ML-r2SCAN gives Sr2LaZn9Co3 (P-4m2, No. 115) an Im ε_inter at ħω = 3 eV of 12.
ML-r²SCAN+U predicts that ScCr3Pd2O8 (P6/mmm) has an Im ε_inter at ħω = 3 eV of 3.9.
ML-r2SCAN gives Ca2GaBi (P21/m) an Im ε_inter at ħω = 3 eV of 13.
ML-r2SCAN predicts that Sr2Ir4GaSb3 (P-4m2, No. 115) has an Im ε_inter at ħω = 3 eV of 8.
ML-r2SCAN gives Ca2YSiP4 (P2/m, No. 10) an Im ε_inter at ħω = 3 eV of 6.5.
ML-r2SCAN gives Sr9Sn4Ge2Rh9Au18 (Pmmm) an Im ε_inter at ħω = 3 eV of 9.
ML-r2SCAN predicts that Ta2Fe10Co3Tc2Ir (P-3m1, No. 164) has an Im ε_inter at ħω = 3 eV of 21.
ML-r2SCAN gives Ca3Ta3Mn2P15 (P4/mmm) an Im ε_inter at ħω = 3 eV of 13.